# Predictions of a model fitted to DFT for materials that may not exist (not simulated directly)

Task: estimate the ML-r2SCAN+rVV10 shifted to the HSE06 gap result for LiCuPaS3 [#19].
Answer: E_onset (direct absorption, α = 10/μm) 1.95 eV

Q: What does ML-DFT (r2SCAN) give for Mg2ZnIn2 [Amm2]?
A: The bulk resistivity × electron mean free path is 9.1 ×10⁻¹⁶ Ω m².

Q: What does ML-DFT (r2SCAN) give for VZn15 [#187]?
A: The visible light transmission (VLT) through a 10 nm film is 9.7 %.

Q: What does ML-r2SCAN+rVV10 give for Te2InBiSb [#59]?
A: The product of bulk resistivity and mean free path (ρ0λ) along the optimal axis is 14.0 ×10⁻¹⁶ Ω m².

Q: What does ML-r2SCAN shifted to the HSE06 gap give for Ra2Sc2O5 [#97]?
A: The E_onset (direct absorption, α = 10/μm) is 5.60 eV.

Task: estimate the ML-DFT (r2SCAN) result for KAl2SbO6 [#10].
Answer: electron Fröhlich parameter αe 2.46

Task: estimate the ML-r2SCAN shifted to the HSE06 gap result for FrRb7Na28BiF41 [#87].
Answer: constringence 62.6

Q: What does ML-r2SCAN+rVV10 give for Rb3NaCaPb2Cl10 [P2/c]?
A: The estimated hydrostatic deformation potential of the lowest direct gap (dE/d ln V) is 0.83 eV.